Surrogate-model predictions

Crystal & Method & Work of separation [J/m²] \\
\hline
Zr5Te4(110)/YB2(11-20) interface & ML-r2SCAN+rVV10 & 1.62 \\
Pm-3m RbCaF3(110) on R-3m RbHoO2(0001) & ML-r2SCAN+rVV10 & 0.2 \\
monoclinic MoO2(100)/TbHg(100) interface & ML-r2SCAN+rVV10 & 3.65 \\
RuGa2(001)/MnTe(0001) interface & ML-r2SCAN+rVV10 & 1.31 \\